- bilayer TeOCl: ML-r2SCAN+rVV10 (remark: this method failed a lab check) interfacial work of separation 0.285 J m⁻²